Surrogate-model predictions

ML-estimated HSE predicts that iron replacing lanthanum next to aluminum replacing lanthanum in hexagonal lanthanum oxide [P3̄m1, #164] has a complex binding energy for (Al_{La}–Fe_{La})⁺¹ from Al_{La}⁰ + Fe_{La}⁺¹ (> 0 is attractive) of 0.28 eV.
surrogate HSE gives a chromium interstitial defect next to lithium replacing strontium in tetragonal strontium titanate a complex binding energy for Fermi level at the host's own trapped hole's level (> 0 is attractive) of 1.22 eV.
ML-predicted HSE gives tin replacing hafnium next to silver replacing hafnium in m-hafnium oxide a complex binding energy for (Ag_{Hf}–Sn_{Hf})⁰ from Ag_{Hf}⁰ + Sn_{Hf}⁰ (> 0 is attractive) of 0.2 eV.
surrogate HSE predicts that niobium replacing beryllium next to magnesium replacing beryllium in wurtzite beryllium oxide has a complex binding energy for (Mg_{Be}–Nb_{Be})⁺³ from Mg_{Be}⁰ + Nb_{Be}⁺³ (> 0 is attractive) of -0.04 eV.
estimated HSE predicts that a silicon interstitial next to ruthenium at a substitutional site in silicon (Si) has a complex binding energy for (Ru_{Si}–Siᵢ)⁰ from Ru_{Si}⁰ + Siᵢ⁰ (> 0 is attractive) of 2.56 eV.
ML-estimated HSE predicts that molybdenum replacing gallium next to indium replacing gallium in beta-gallium oxide [C2/m, #12] has a complex binding energy for neutral defects (> 0 is attractive) of 0 eV.
surrogate HSE predicts that manganese replacing hafnium next to fluorine replacing oxygen in hafnon (hafnium silicate) has a complex binding energy for (F_{O}–Mn_{Hf})⁺¹ from F_{O}⁺¹ + Mn_{Hf}⁰ (> 0 is attractive) of 0.26 eV.
estimated HSE predicts that a lithium interstitial defect next to scandium replacing zirconium in monoclinic ordered Hf₀.₅Zr₀.₅O₂ [Pc, #7] (ordered alloy) has a complex binding energy for neutral defects (> 0 is attractive) of 4.96 eV.